# Machine-learning estimates for possibly hypothetical materials (not calculations)

Fe2V5W [I4/mmm]
functional: ML-DFT-r2SCAN
shear elastic modulus: 91 GPa